Machine-learning estimates for materials that may not exist

formula, space group, functional, shear modulus μ [GPa]
tetragonal Al2 Co1 Cu1 Ti2 Zr2, P-4m2, ML-r²SCAN, 59
triclinic Sb5 V2, P-1, ML-r²SCAN, 47
orthorhombic Au19 Ca7 Pm2 Sb7, C222_1, ML-r²SCAN, 26
TiNb5C6, C2/m, ML-r²SCAN, 214